- C7H7NO4S (space group P21/c), temperature: 300: ML-r²SCAN mean lattice thermal conductivity with one isotope of each element at 300 K by the Boltzmann equation in r2SCAN 1.40 W/(m K)
- NiAl(110) on Ti-ended Ti2AlC(0001) (211 MAX structure): ML-r2SCAN+rVV10 (remark: this method failed a lab check) work of separation 4.29 J/m²
- zircon-type HfSiO$_4$ (101)/cubic CsBr (110) junction, lattice match 2: ML-r2SCAN+rVV10 with HSE06 band edges valence offset (film less substrate) -0.60 eV
- Ni (100) contact to 1L HfS$_2$: ML-r2SCAN+rVV10 with HSE06 band edges (remark: this method failed a lab check) electron barrier 0.43 eV
- jarlite-type Na$_2$Sr$_7$Al$_6$F$_{34}$: ML-HSE06 predicted band gap 9.39 eV
- ZnV$_2$O$_6$ (100) (space group No. 68): ML-r²SCAN ionization potential 8.59 eV
- Y$_7$Mg$_3$Cu$_3$Sn$_6$Au (space group No. 129): ML-r²SCAN shear modulus 46.8 GPa
- TiZnW (space group No. 160), diffusion of interstitial zinc, path: the easiest: ML-r2SCAN on a learned potential's paths migration barrier 0.23 eV
- largely disordered HfMn/ZrO$_2$ stack: ML-r²SCAN (remark: a learned potential made the glass) unrelaxed work of separation 4.50 J/m²
- MgCr$_3$Ni$_2$F$_{15}$ (space group No. 15): ML-r2SCAN+U bulk modulus 66 GPa
- Ge$_2$S$_3$ (space group No. 14): ML-r²SCAN mean electron effective mass 0.97 electron masses
- Cs12YTl3F24 (space group Pnma): ML-HSE06 predicted band gap 4.89 eV
- amorphous Si45Mg43Sc12 oxide: ML-HSE06 (remark: a learned potential made the glass) predicted gap with tail states 5.52 eV
- amorphous As9Si60Se31: ML-r2SCAN+rVV10 (remark: a learned potential made the glass) density 3.27 g/cm³
- La2GaP3 (space group C2/c), Al on Ga's site: ML-HSE06 (remark: further charges may be stable) transition level above valence band (+1/0) 0.01 eV
- LaNbO (space group No. 59): ML-r²SCAN predicted band gap 0.00 eV
- Na$_5$MnZrNbO$_5$F$_6$ (space group No. 75): ML-PBEsol+U electronic permittivity 3.22
- Si (110)/Lu$_5$Si$_3$ interface, with segregated Cl: ML-r²SCAN interface energy 0.08 J/m²
- amorphous Ca0.7Sc0.3O1.15 on 4H-SiC: ML-r2SCAN with hybrid band edges (remark: a learned potential made the glass; this method failed a lab check) electron barrier -0.22 eV
- Ba$_2$SrUO$_6$ (space group No. 225): ML-G0W0 with spin-orbit coupling predicted band gap 4.84 eV
- Sc$_5$Ta$_4$Fe$_6$Si$_5$ (space group No. 166): ML-PBEsol bulk modulus 170 GPa
- La$_2$PO$_4$ (space group No. 62): ML-HSE06 predicted band gap 0.93 eV
- CsAuZn$_2$ (space group No. 160): ML-r²SCAN predicted band gap 0.00 eV
- SrRuGe (space group P4/nmm): ML-r²SCAN bulk modulus 47.2 GPa